Estimated by a model fitted to DFT

1. ZnSe (space group F-43m), interstitial iron diffusion, zinc-blende, charge +1: estimated r2SCAN diffusion barrier 0.38 eV
2. wurtzite ZnO (space group P63mc), As_Zn-Cl_O pair: ML-estimated HSE06 binding energy (positive if they attract) (As_Zn(+1) + Cl_O(+1) → As_Zn–Cl_O(+2)) -0.54 eV
3. 4H-SiC, single Si atom replacing C and Mg at a site normally held by Si on neighbouring sites: estimated HSE06 charge-conserving binding energy for Mg_Si(-1) + Si_C(0) → Mg_Si–Si_C(-1) 0.72 eV
4. zinc-blende GaAs, complex of Nb on the Ga sublattice and one Mn atom in an interstitial position at nearest-neighbour separation: estimated HSE06 energy lowering upon pairing, Nb_Ga(0) + Mn_i(0) → Nb_Ga–Mn_i(0) 0.55 eV
5. m-ZrO2, Hf_Zr substitutional defect as a nearest neighbour of a single Cl atom replacing O: ML-estimated HSE06 stabilization energy of the pair in Cl_O(+1) + Hf_Zr(0) → Cl_O–Hf_Zr(+1) 0 eV
6. Si-I, Pd on Si's site next to Sb on Si's site: ML-HSE06 equilibrium binding energy at mid-gap 0.28 eV
7. zinc-blende BN, As_N substitutional defect next to the Na-on-B substitution: surrogate HSE06 (remark: shallow levels aren't counted) transition level above valence band (+3/+2) 0.69 eV
8. alpha-Al2O3, Fe on Al's site next to Zn on Al's site: ML-HSE06 (remark: shallow levels aren't counted) transition level below conduction band (+2/+1) 7.91 eV
9. bulk 2H-WS2, single Zr atom replacing W and the Ba-on-W substitution side by side: ML-predicted HSE06 (remark: shallow levels aren't counted) transition level above valence band (0/-1) 0.33 eV
10. zircon, ZrSiO4, complex of an As_Zr substitution and Ta on the Si site: estimated HSE06 complex binding energy, As_Zr(-1) + Ta_Si(+1) → As_Zr–Ta_Si(0) 1.17 eV
11. wurtzite GaN (space group P63mc), K interstitial immediately neighbouring a single Cd atom replacing Ga: surrogate HSE06 energy gain upon Cd_Ga(0) + K_i(+1) → Cd_Ga–K_i(+1) 0.23 eV
12. α-quartz SiO2, antimony atom occupying a silicon site beside a lithium atom occupying a silicon site: estimated HSE06 neutral complex dissociation energy 4.92 eV